Compound	Symmetry	Theory	Bulk over shear modulus
SrCa6La5Mg2Co3	#136	ML-r2SCAN	1.86
Co3In(NbO4)4	#6	ML-r²SCAN+U	1.86
CrGe2Ir	#123	ML-r2SCAN	3.13
Sc12Ga2CoN6	I4/mmm	ML-r2SCAN	1.40
RaSnO3	#62	ML-r2SCAN	1.84
LaZn3Pt4Au4	#62	ML-r2SCAN	3.80
Hf2Mg3Cu2	C2/m	ML-r2SCAN	2.22
NbSn	#63	ML-r2SCAN	2.16
Sc13Y3O24	#1	ML-r2SCAN	2.20
Nb4CuNiP2	#11	ML-r2SCAN	2.03
ScMn8Fe4	#59	ML-r2SCAN	1.37
MnPd3Ga4	#139	ML-r2SCAN	4.32